Estimates for ideal, clean interfaces

Im-3m Ir3Ge7(110) on Pm-3m TbHg(110) / estimated r2SCAN+rVV10 / interface separation energy: 2.6 J m⁻²